- amorphous 72.6SiO<sub>2</sub>–18.5La<sub>2</sub>O<sub>3</sub>–8.9Y<sub>2</sub>O<sub>3</sub> (mol%): ML-r²SCAN (remark: a learned potential made the glass) formation energy -3.30 eV/atom